Machine-learning estimates, not calculations

Within ML-estimated r²SCAN+rVV10, orthorhombic CoAsS(120) covered by hexagonal AuSn(10-10) (remark: this method failed a lab check: work of separation) is found to have a work of separation of 1.3 J/m².
trigonal Te(10-10) covered by orthorhombic Ag2SiO3(011) was studied in ML-estimated r²SCAN+rVV10, where its work of separation equals 1 J/m².
hexagonal LiPd(0001) covered by hexagonal Zr(0001) was studied in ML-estimated r²SCAN+rVV10, where its work of separation equals 4.1 J/m².
cubic ScF3(100) covered by cubic Ir(100) was studied in ML-estimated r²SCAN+rVV10 (remark: this method failed a lab check: work of separation), where its work of separation equals 0.5 J/m².
Within ML-estimated r²SCAN+rVV10, hexagonal K3P(0001) covered by trigonal CaCd2As2(0001) is found to have a work of separation of 0.8 J/m².
Within ML-estimated r²SCAN+rVV10, monoclinic Pd7Se2(100) covered by tetragonal Zr2Ni(110) is found to have a work of separation of 4.5 J/m².
Within ML-estimated r²SCAN+rVV10, cubic CsHgF3(100) covered by rhombohedral As(0001) (remark: this method failed a lab check: work of separation) is found to have a work of separation of 0.6 J/m².
Within ML-estimated r²SCAN+rVV10, Im-3m Mo(100) on Cmcm BaPd(010) is found to have a work of separation of 2.1 J/m².
Within ML-estimated r²SCAN+rVV10, fluorite-type HgF2(111) covered by cubic FeNi3(110) (remark: this method failed a lab check: work of separation) is found to have a work of separation of 2.6 J/m².
Within ML-estimated r²SCAN+rVV10, tetragonal CdSnAs2(101) covered by anti-ThCr2Si2-type Gd2BiO2(101) (remark: this method failed a lab check: work of separation) is found to have a work of separation of 0.7 J/m².
Within ML-estimated r²SCAN+rVV10, Sr(111) on MoO2(100) (tugarinovite structure) (remark: this method has passed no lab check, and failed one on pairs that react) is found to have a work of separation of 2.1 J/m².
Within ML-estimated r²SCAN+rVV10, Pnma CoB(001) on R-3m RbTmO2(0001) (remark: this method failed a lab check: work of separation) is found to have a work of separation of 0.5 J/m².